Rb3HTe2O8 (#12) by ML-r2SCAN meta-GGA => energy offset between the first and second valence bands 0.006 eV
C9H13Cl3Br2O (#2) by ML-r2SCAN+rVV10 => energy offset between the first and second valence bands 0.015 eV
Cs2LiInF6 (#225) by ML-r2SCAN meta-GGA => energy offset between the first and second valence bands 0.000 eV
YUH2Br4 (#111) by ML-r2SCAN+rVV10 => energy offset between the first and second valence bands 0.005 eV
RbCsAgSb (#11) by ML-r2SCAN+rVV10 => energy offset between the first and second valence bands 0.251 eV
BaCaB2O5 (#61) by ML-r2SCAN meta-GGA => energy offset between the first and second valence bands 0.000 eV
Sr2CuO2I2 (I4/mmm) by ML-r2SCAN+rVV10 => energy offset between the first and second valence bands 0.438 eV
Tl3NbSe2S2 (#42) by ML-r2SCAN+rVV10 => energy offset between the first and second valence bands 0.328 eV
RbScPb (P4/nmm) by ML-r2SCAN meta-GGA => energy offset between the first and second valence bands 0.002 eV
Cd3Cr9TeS15 (#6) by ML-r2SCAN+rVV10 => energy offset between the first and second valence bands 0.094 eV
ZrRhSn (F-43m) by ML-r2SCAN meta-GGA => energy offset between the first and second valence bands 0.008 eV
Sn(AsI4)F (#19) by ML-r2SCAN meta-GGA => energy offset between the first and second valence bands 0.025 eV
C24H24O2Te6 (P-1) by ML-r2SCAN+rVV10 => energy offset between the first and second valence bands 0.204 eV
Ba2CdSbP (#11) by ML-r2SCAN+rVV10 => energy offset between the first and second valence bands 0.455 eV
Si3H16As2N2O8 (#15) by ML-r2SCAN+rVV10 => energy offset between the first and second valence bands 0.002 eV
Sr2InSbO (#11) by ML-r2SCAN+rVV10 => energy offset between the first and second valence bands 0.647 eV